According to ML-DFT (r2SCAN), Cs7F20ReSn2 (P4/mbm) has a static dielectric constant κ of 7.2.
At the ML-r2SCAN+rVV10 level, KInGaSe3 (Pbca) shows a modulus of rigidity (G) of 15.1 GPa.